Within ML-r2SCAN, the Fe–V antisite pair in Ta2V3Fe (space group R-3m, no. 166) (charge: 0) is found to have a formation energy of a pair of neighbouring anti-site defects of 0.5 eV.

Ti and C on each other's sites in Ti2TaPbC2 (space group P63/mmc) (charge: 0) was studied in ML-r2SCAN, where its formation energy of a pair of neighbouring anti-site defects equals 7.7 eV.